Rough figures, taken from calculations and perturbed at random.

We consider interstitial fluorine at the interface of germanium grown on (111)-oriented silicon (1.95·10¹⁴ at./cm²) (remark: another sort of site lies lower), for which the approximate hybrid DFT (HSE06) interfacial segregation energy (Ge bulk reference) is -0.07 eV.
Next is Mg on Hf's site next to N on O's site in HfO2 (Pca21), where approximate DFT (r2SCAN) puts the lowest energy found relative to the nearest-neighbour configuration for defects 4.47 Å apart in charge state -3 at -0.48 eV.
What does approximate DFT (r2SCAN) give for the change in the band offsets of In0.5Al0.5P relative to In0.5Ga0.5P of Fe substituting for Al, Ga or In at the In0.5Al0.5P/In0.5Ga0.5P(001) interface (1.55·10¹⁴ at./cm²)? about 0.0 eV.
Our approximate r2SCAN+rVV10 estimate of the work per unit area to rigidly separate the interface for monolayer Sb2Te3 on As(01-12) is 0.09 J/m2.
[approximate r2SCAN+rVV10 with HSE06 band edges] The Schottky barrier Φ_n for 1L-SnSe contacted by Mo(111) (remark: the sheet didn't stay whole; this method failed a lab check: a barrier's change between two contacts, against spectra) is 0.50 eV.
For Os-doped Mo at 400 K, the approximate DFT (r2SCAN) lowest site segregation energy ΔE_seg is about -1.52 eV.
Our approximate DFT (r2SCAN) estimate of the solute–vacancy pair binding energy (negative = repulsive) for Mo migration by the vacancy mechanism in Ni (Fm-3m, fcc, on Ni's site, paired with a vacancy of Ni) is about 0.1 eV.
